# A fitted model's guesses for materials that may not exist

| Crystal | Theory | Interface energy [J/m²] |
|---|---|---|
| Nb3Au on Ge(111) | ML-r2SCAN meta-GGA | 0.4 |